Estimates, from a fitted model

Columns: ML-estimated static dielectric constant; ML-estimated bulk modulus [gigapascals]
SrZr(SiO3)3 | 8, 120
AsHfI₉ | 6.9, 9
aluminum indium nitride (Al₀.₆₃In₀.₃₇N) | 10, 170
samarium tantalum titanium sulfide (SmTaTiS₆) | 45, 56
gallium iron silver sulfide (Ga₃FeAg₄S₈) | 10, 64
CaCoF5 (C2/c) | 6.3, 50
Ba₂Ti₂CuSn₃O₁₃ | 35, 130
Ti₀.₂₅Zr₀.₂₅Hf₀.₂₅Sn₀.₂₂₅Ge₀.₀₂₅O₂ | 27, 180
lanthanum cesium chromium selenide (LaCsCr₂Se₈) | 12, 25
Zr3SiO8 | 18, 220
Nb3Ga7O18 | 18, 160
tetragonal strontium tantalum scandium oxide (SrTa₂Sc₂O₉) (I4/mmm, No. 139) | 34, 150
CaSn(GeO₃)₃ | 9, 120
GdSbO₄ | 13, 150
monoclinic hafnium magnesium niobium oxide (HfMgNb₂O₈) (P2/c, No. 13) | 21, 170
EuCl | 9, 29
monoclinic Eu₂NiB₄O₁₀ (P2₁/c, No. 14) | 10, 160
InBi₁.₆Sb₀.₄Te₄Br | 80, 32
gadolinium dysprosium chromium oxide (Gd₀.₉₄Dy₀.₀₆CrO₃) | 22, 200
Ba₅Zn₃CoSi₂O₁₃ | 12, 100
sodium aluminum vanadium oxide (NaAlV₂O₇) | 9, 68
CsO₁₂P₃Te₂ | 13, 38
LaN₃O₉ | 5.8, 33
In₂SiO₅ | 10, 130